Estimated by a model fitted to DFT

| Compound | Symmetry | System | Theory | Remark | Result |
|---|---|---|---|---|---|
| hexagonal La2O3 | P-3m1 | F on O's site next to S on O's site | estimated HSE06 hybrid DFT | shallow levels aren't counted | (−/+) CTL above the VBM 4.9 eV |
| anatase (titanium dioxide) | - | Sr substitutional on Ti next to O on the Ti site | ML-HSE06 hybrid DFT | - | pair binding energy (neutral defects, positive = bound) 1.83 eV |